Estimated by a model fitted to DFT

formula  method  remark  work of separation [J/m²]
Fd-3m HfW2(100)/Pnma SrRuO3(010) stack  estimated r²SCAN+rVV10  -  5.8
Pm-3m CuAu3(110) on R3c BiFeO3(11-20)  estimated r²SCAN+rVV10  this method failed a lab check: work of separation  1.5
P63/mmc Nb4AlC3(0001)/Fd-3m LaMg2(111) stack  estimated r²SCAN+rVV10  -  3
NiAl(110) on BN(0001) (layered boron nitride structure)  estimated r²SCAN+rVV10  this method failed its lab check  0.3
MgB-ended MgB2(10−14) with a V(110) overlayer  estimated r²SCAN+rVV10  this method has passed no lab check, and failed one on pairs that react  3.8
Fm-3m VN(100) on Pbca ZnAs(001)  estimated r²SCAN+rVV10  this method failed a lab check: work of separation  0.9
Fm-3m Ca(111)/Fm-3m Cu(100) stack  estimated r²SCAN+rVV10  -  2.1
Cmcm ZrGe2(021)/P4/mmm TiAlN2(001) [rock salt (100)] stack  estimated r²SCAN+rVV10  -  1.7
Fd-3m C(110)/P21/m HfS3(001) stack  estimated r²SCAN+rVV10  -  0.7
Fm-3m Ba2MgWO6(100)/F-43m SiGe(110) stack  estimated r²SCAN+rVV10  -  1.1
Fm-3m TbTe(100)/F-43m NbRuSb(100) stack  estimated r²SCAN+rVV10  this method failed a lab check: work of separation  1.7
P-3m1 Pr2O2S(01-11)/R-3m RbErS2(10-11) stack  estimated r²SCAN+rVV10  -  0.9
P213 PtAl(110)/Aea2 Si2CN4(100) stack  estimated r²SCAN+rVV10  this method failed a lab check: work of separation  1.7
Im-3m Mo(110) on P-6m2 NbN(10-10)  estimated r²SCAN+rVV10  -  3.8
Si-ended CoSi(111) with a Cr(110) overlayer  estimated r²SCAN+rVV10  this method has passed no lab check, and failed one on pairs that react  3.9
Ccce AuSn4(010) on R-3m LiCoO2(10-14)  estimated r²SCAN+rVV10  this method failed a lab check: work of separation  0.9
I-4 Ni3P(110)/R-3m B6As(10-11) stack  estimated r²SCAN+rVV10  this method failed a lab check: work of separation  2
P-43m Cu3NbSe4(110)/F-43m BAs(110) stack  estimated r²SCAN+rVV10  -  0.8
P21/m MoTe2(001)/F-43m GaN(110) stack  estimated r²SCAN+rVV10  this method failed a lab check: work of separation  0.5
Fm-3m TiC(100)/Cmcm ZrGe2(010) stack  estimated r²SCAN+rVV10  -  2.3
Fm-3m PbSe(110)/P-3m1 SnS2(0001) stack  estimated r²SCAN+rVV10  -  0.3
Fe(110) on NaCl(001) (rock salt structure)  estimated r²SCAN+rVV10  this method failed a lab check: a work of adhesion's change between two substrates  0.5
Cmmm BiTi8O7(010) on Immm V3B4(001)  estimated r²SCAN+rVV10  -  3.7
P63/mmc Nb2GaC(0001)/Cmcm CaAg(010) stack  estimated r²SCAN+rVV10  -  2.3
I4/mmm ZrAl3(001)/Pm-3m NiAl(110) stack  estimated r²SCAN+rVV10  -  3
Pm-3m HfIr3(110)/Cmc21 Bi2SiO5(100) stack  estimated r²SCAN+rVV10  this method failed a lab check: work of separation  3.4
Cmcm TaB(010)/Fm-3m CoSi2(111) stack  estimated r²SCAN+rVV10  -  4.8
I4/mcm CoSn2(110)/Im-3m Nb(110) stack  estimated r²SCAN+rVV10  -  3.2
MgCO3(10−14) with an Ag(111) overlayer  estimated r²SCAN+rVV10  this method failed a lab check: a work of adhesion's change between two substrates  0.5
Fm-3m PmPo(100)/P63/mmc Hf(0001) stack  estimated r²SCAN+rVV10  -  2.1
P63/mmc Tl(10-10)/P21/m ZrTe3(001) stack  estimated r²SCAN+rVV10  -  0.6
Pm-3m ScRh3(100) on I4/mmm Ca4Sb2O(001)  estimated r²SCAN+rVV10  this method failed a lab check: work of separation  1.9